## NbO(PO4) (space group P4/n), interstitial O, in the growth that favours it most
ML-r2SCAN with HSE06 band edges results
remark: further charges may be stable
formation energy E_f of the defect with charge 0 for a Fermi level at the top of the valence band: 2.9 eV

## germanium(II) telluride (GeTe) (space group R3m), lithium atom occupying a germanium lattice site, growth conditions most conducive to defect formation
ML-r2SCAN+rVV10 with HSE06 band edges results
remark: further charges may be stable
formation energy E_f of the defect with charge 0 for a Fermi level at the top of the valence band: 0.1 eV

## MgNiBe2Se4 (space group I-42m), aluminum atom occupying a magnesium lattice site, growth conditions most conducive to defect formation
ML-r2SCAN+rVV10 with HSE06 band edges results
remark: further charges may be stable
formation energy E_f of the defect with charge 0 for a Fermi level at the top of the valence band: 0.8 eV

## NaYCd2S4 (space group P-3m1), hydrogen interstitial, growth conditions most conducive to defect formation
ML-r2SCAN+rVV10 with HSE06 band edges results
remark: further charges may be stable
formation energy E_f of the defect with charge 0 for a Fermi level at the top of the valence band: 2.4 eV

## SrSc2(SeO3)4 (space group P-1), hydrogen interstitial, growth conditions most conducive to defect formation
ML-r2SCAN with HSE06 band edges results
remark: further charges may be stable
formation energy E_f of the defect with charge 0 for a Fermi level at the top of the valence band: 1.8 eV

## MgAs2 (space group P2_1/c), zinc atom occupying an arsenic lattice site, growth conditions most conducive to defect formation
ML-r2SCAN with HSE06 band edges results
remark: further charges may be stable
formation energy E_f of the defect with charge 0 for a Fermi level at the top of the valence band: 1.9 eV

## BaSiO3 (space group R3m), Ta on Si's site, in the growth that favours it most
ML-r2SCAN with HSE06 band edges results
remark: further charges may be stable
formation energy E_f of the defect with charge 0 for a Fermi level at the top of the valence band: 1.3 eV

## BaTe3 (space group P-421m), N on Te's site, in the growth that favours it most
ML-r2SCAN+rVV10 with HSE06 band edges results
remark: further charges may be stable
formation energy E_f of the defect with charge 0 for a Fermi level at the top of the valence band: 4.0 eV

## cadmium(II) sulfide (CdS) (space group R3m), neodymium atom occupying a cadmium lattice site, growth conditions most conducive to defect formation
ML-r2SCAN with HSE06 band edges results
remark: further charges may be stable
formation energy E_f of the defect with charge 0 for a Fermi level at the top of the valence band: 1.5 eV

## CsDyS4 (space group P4/nbm), chlorine atom occupying a sulfur lattice site, growth conditions most conducive to defect formation
ML-r2SCAN+rVV10 with HSE06 band edges results
remark: further charges may be stable
formation energy E_f of the defect with charge 0 for a Fermi level at the top of the valence band: 2.0 eV

## ordered Ge0.5Sn0.5Se2 (space group I-4), selenium-on-tin antisite, growth conditions most conducive to defect formation
ML-r2SCAN with HSE06 band edges results
remark: further charges may be stable
formation energy E_f of the defect with charge 0 for a Fermi level at the top of the valence band: 1.3 eV

## iron sesquisulfide (Fe2S3) (space group Cc), hydrogen atom occupying a sulfur lattice site, growth conditions most conducive to defect formation
ML-r2SCAN with HSE06 band edges results
remark: further charges may be stable
formation energy E_f of the defect with charge 0 for a Fermi level at the top of the valence band: 1.7 eV

## brownmillerite barium indium oxide, potassium atom occupying a barium lattice site, growth conditions most conducive to defect formation
ML-r2SCAN with HSE06 band edges results
remark: further charges may be stable
formation energy E_f of the defect with charge 0 for a Fermi level at the top of the valence band: 1.4 eV

## magnesium sulphite (MgSO3) (space group Pnma), aluminum atom occupying a magnesium lattice site, growth conditions most conducive to defect formation
ML-r2SCAN with HSE06 band edges results
remark: further charges may be stable
formation energy E_f of the defect with charge 0 for a Fermi level at the top of the valence band: 2.9 eV

## ordered Mg0.5Hg0.25Zn0.25Se (space group I-42m), cobalt atom occupying a magnesium lattice site, growth conditions most conducive to defect formation
ML-r2SCAN+rVV10 with HSE06 band edges results
remark: further charges may be stable
formation energy E_f of the defect with charge 0 for a Fermi level at the top of the valence band: 0.1 eV

## Li4SrP2 (space group R-3m), Ag on Sr's site, in the growth that favours it most
ML-r2SCAN with HSE06 band edges results
remark: further charges may be stable
formation energy E_f of the defect with charge 0 for a Fermi level at the top of the valence band: 1.9 eV

## SrTaF7 (space group P2_1/m), tungsten atom occupying a tantalum lattice site, growth conditions most conducive to defect formation
ML-r2SCAN with HSE06 band edges results
remark: further charges may be stable
formation energy E_f of the defect with charge 0 for a Fermi level at the top of the valence band: 0.1 eV

## AgCrS (space group Pnma), silver monovacancy, growth conditions most conducive to defect formation
ML-r2SCAN with HSE06 band edges results
remark: further charges may be stable
formation energy E_f of the defect with charge 0 for a Fermi level at the top of the valence band: 0.6 eV

## Cd2BeSe3 (space group Imm2), cadmium-on-beryllium antisite, growth conditions most conducive to defect formation
ML-r2SCAN+rVV10 with HSE06 band edges results
remark: further charges may be stable
formation energy E_f of the defect with charge 0 for a Fermi level at the top of the valence band: 0.0 eV

## gallia (Ga2O3) (space group Ia-3), chromium atom occupying a gallium lattice site, growth conditions most conducive to defect formation
ML-r2SCAN with HSE06 band edges results
remark: further charges may be stable
formation energy E_f of the defect with charge 0 for a Fermi level at the top of the valence band: 0.3 eV

## NaBrGeO3 (space group P2_1/c), bromine-on-sodium antisite, growth conditions most conducive to defect formation
ML-r2SCAN with HSE06 band edges results
remark: further charges may be stable
formation energy E_f of the defect with charge 0 for a Fermi level at the top of the valence band: 1.7 eV

## Ra2PbO3 (space group Immm), Pb on Ra's site, in the growth that favours it most
ML-r2SCAN with HSE06 band edges results
remark: further charges may be stable
formation energy E_f of the defect with charge 0 for a Fermi level at the top of the valence band: 0.3 eV

## La2Ta3O8S2 (space group Pnnm), hydrogen interstitial, growth conditions most conducive to defect formation
ML-r2SCAN with HSE06 band edges results
remark: further charges may be stable
formation energy E_f of the defect with charge 0 for a Fermi level at the top of the valence band: 1.7 eV

## P2Te3 (space group C2/m), arsenic atom occupying a phosphorus lattice site, growth conditions most conducive to defect formation
ML-r2SCAN+rVV10 with HSE06 band edges results
remark: further charges may be stable
formation energy E_f of the defect with charge 0 for a Fermi level at the top of the valence band: 0.0 eV

## KCu2NbSe4 (space group Ama2), manganese atom occupying a niobium lattice site, growth conditions most conducive to defect formation
ML-r2SCAN+rVV10 with HSE06 band edges results
remark: further charges may be stable
formation energy E_f of the defect with charge 0 for a Fermi level at the top of the valence band: 0.5 eV

## low-temperature Ru2Ge3, antimony atom occupying a germanium lattice site, growth conditions most conducive to defect formation
ML-r2SCAN with HSE06 band edges results
remark: further charges may be stable
formation energy E_f of the defect with charge 0 for a Fermi level at the top of the valence band: 1.2 eV

## WSe2 (space group P63/mmc), As on Se's site, in the growth that favours it most
ML-r2SCAN+rVV10 with HSE06 band edges results
remark: further charges may be stable
formation energy E_f of the defect with charge 0 for a Fermi level at the top of the valence band: 1.0 eV

## SrLaSbTe (space group R3m), carbon atom occupying a tellurium lattice site, growth conditions most conducive to defect formation
ML-r2SCAN+rVV10 with HSE06 band edges results
remark: further charges may be stable
formation energy E_f of the defect with charge 0 for a Fermi level at the top of the valence band: 3.2 eV

## Ca3OTe2 (space group P-3m1), native oxygen interstitial, growth conditions most conducive to defect formation
ML-r2SCAN with HSE06 band edges results
remark: further charges may be stable
formation energy E_f of the defect with charge 0 for a Fermi level at the top of the valence band: 1.6 eV

## ordered Ge0.1875Si0.8125 (space group P1), aluminum atom occupying a germanium lattice site, growth conditions most conducive to defect formation
ML-r2SCAN with HSE06 band edges results
remark: further charges may be stable
formation energy E_f of the defect with charge 0 for a Fermi level at the top of the valence band: 1.1 eV

## Ag2Cr2O7 (space group C2/m), O vacancy, in the growth that favours it most
ML-r2SCAN+rVV10 with HSE06 band edges results
remark: further charges may be stable
formation energy E_f of the defect with charge 0 for a Fermi level at the top of the valence band: 1.8 eV

## Zn2GeSnP4 (space group C2/c), Sn vacancy, in the growth that favours it most
ML-r2SCAN with HSE06 band edges results
remark: further charges may be stable
formation energy E_f of the defect with charge 0 for a Fermi level at the top of the valence band: 2.2 eV